Crystal & Space group & Method & F_vib(100 K) [meV per atom] \\
\hline
AgCd₂AlTe₄ & I-4, No. 82 & ML-r2SCAN+rVV10 & 13.0 \\
Bi₂NiTcO₆ & P-4m2, No. 115 & ML-r2SCAN+U & 52.8 \\
LuTa₂InIr₂O₁₂ & R3m, No. 160 & ML-DFT (r2SCAN) & 65.2 \\
Co₃O₂F₄ & P-1, No. 2 & ML-r2SCAN+U & 56.7 \\
Ba₂AgMoIrF₁₁ & I4₁/a, No. 88 & ML-r2SCAN+U & 39.1 \\
ThHTeF & R3m, No. 160 & ML-r2SCAN+rVV10 & 62.5 \\
Sr₂MnSO₆ & Fm-3m, No. 225 & ML-r2SCAN+U & 67.1 \\
BaZn₂Cu₃P₆O₂₁ & P-1, No. 2 & ML-DFT (r2SCAN) & 87.8 \\
RhAuZn₄ & Immm, No. 71 & ML-DFT (r2SCAN) & 19.8 \\
LiGeB₆ & Cmce, No. 64 & ML-DFT (r2SCAN) & 107.9 \\
GaNO₂F₄ & P-1, No. 2 & ML-DFT (r2SCAN) & 79.6 \\
MgW₃Au & Pmm2, No. 25 & ML-DFT (r2SCAN) & 25.7 \\
TiMnAu₂O₄ & P1, No. 1 & ML-DFT (r2SCAN) & 52.2 \\
Zr₃Pd₃Bi₄ & I-43d, No. 220 & ML-DFT (r2SCAN) & 14.1 \\
Rb₂U₂O₇ & P2₁/c, No. 14 & ML-DFT (r2SCAN) & 47.4 \\
Y₄Pd₁₂Si & Im-3m, No. 229 & ML-DFT (r2SCAN) & 19.3 \\